Estimated by a model fitted to DFT

crystal & space group & system & functional & remark & result \\
\hline
α-quartz GeO2 & P3_121 & Ag-Cd pair (AgGe–CdGe) & ML-estimated HSE06 hybrid DFT & shallow levels aren't counted & E(0/-) - E_VBM 1.69 eV \\
beta-Ga2O3 & C2/m & N-F pair (N_O–F_i) & estimated HSE06 hybrid DFT & shallow levels aren't counted & E(0/-) - E_VBM 2.58 eV \\
HfZrO4 & Pc & Lu on Hf's site next to Sr on Hf's site, an ordered alloy & ML-HSE06 hybrid DFT & shallow levels aren't counted & E(+/0) - E_VBM 0.67 eV \\
hexagonal GaN & - & C-on-N substitution adjacent to a vanadium interstitial defect & estimated HSE06 hybrid DFT & shallow levels aren't counted & E(+/0) - E_VBM 2.66 eV \\
corundum (Al2O3) & - & In-Na pair (InAl–NaAl) & surrogate HSE06 hybrid DFT & shallow levels aren't counted & E(+/0) - E_VBM 0.65 eV \\
rutile TiO2 & P42/mnm & Ga on Ti's site next to Lu on Ti's site & ML-predicted HSE06 hybrid DFT & shallow levels aren't counted & E(+/0) - E_VBM 0.27 eV \\
alpha-quartz SiO2 & P3_221 & C-Ca pair (CO–CaSi) & surrogate HSE06 hybrid DFT & shallow levels aren't counted & E(-/2-) - E_VBM 5.76 eV \\
diamond (C) & - & K-F pair (K_C–F_i) & ML-predicted HSE06 hybrid DFT & shallow levels aren't counted & E(+/0) - E_VBM 1.28 eV \\